Surrogate-model predictions

NaAlF4 (010)/Mg2Ge (110) interface by surrogate r²SCAN+rVV10 => work of separation (WoS) 0.28 J/m^2
Zr5Si3 (10-11)/MgAu (110) interface by surrogate r²SCAN+rVV10 => work of separation (WoS) 2.26 J/m^2